Predictions of a model fitted to DFT for real and hypothetical materials (not calculations)

With ML-r²SCAN+rVV10, we obtain for Zr2AsSe2 in bilayer form (remark: this method failed a lab check) a work of adhesion (Wad) of 0.343 J/m^2.
With ML-r²SCAN+rVV10, we obtain for 1L BiOBr in contact with Al(110) a work of separation without relaxation of 0.31 J/m^2.
Calculations on Hf1 O18 Ru2 Sr3 V2 (P2_1/c) with ML-r²SCAN+U and HSE06 yield an optical permittivity ε_opt of 4.14.
With ML-HSE06+D3, we obtain for RbBeSbSnTe2 (P2221) an estimated electronic band gap of 1.07 eV.
Calculations on fluorine in cobalt at 500 K with ML-r2SCAN meta-GGA yield a segregation free energy at grain boundaries (ΔF_seg) of -1.31 eV.
With ML-GW (G0W0@HSE06), we obtain for Ca4In2O (I41/amd) an estimated electronic band gap of 0.21 eV.
Calculations on the Al1 Ba1 Na1 O6 Te1 (100) surface (F-43m) with ML-r2SCAN meta-GGA yield a surface energy γ of 1.15 J/m^2.
With ML-r²SCAN+rVV10, we obtain for NbOsTe4 in bilayer form (remark: this method failed a lab check) a work of adhesion (Wad) of 0.374 J/m^2.
With ML-r2SCAN meta-GGA, we obtain for the Ce1 Ge2 Pd2 (101) surface (I4/mmm) a work function Φ of 3.04 eV.
With ML-r2SCAN meta-GGA, we obtain for IrV on amorphous SiO2 (remark: a learned potential made the glass; this method failed a lab check) a Φm,eff of 4.29 eV.
With ML-r²SCAN+rVV10, we obtain for amorphous Ta62Ni21Bi17 oxide (remark: a learned potential made the glass) an energy of formation ΔEf of -2.64 eV per atom.
Calculations on CaAgAs(10-10) deposited on AlGaAs2(100) [zincblende (110)] with ML-r²SCAN+rVV10 (remark: this method failed a lab check) yield an ideal work of separation (W_sep) of 1.31 J/m^2.